Machine-learning estimates, not calculations

V₃Ge(110)/Cd(0001) stack by ML-estimated r2SCAN+rVV10 => W_sep 2.48 J/m^2
YPd₃(110)/CdGeAs₂(100) stack by ML-estimated r2SCAN+rVV10 (remark: this method failed a lab check: work of separation) => W_sep 2.39 J/m^2